crystal	space group	functional	remark	result
Hg2CdS3	Cmc21	ML-r2SCAN+rVV10 and r2SCAN	-	longitudinal piezoelectric d constant maximised over direction 15.8 pC/N
CdAs₂(100) with a CoSi₂(111) overlayer, lattice match 2	-	ML-r2SCAN+rVV10 with HSE06 band edges	this method failed a lab check	hole barrier height 0.68 eV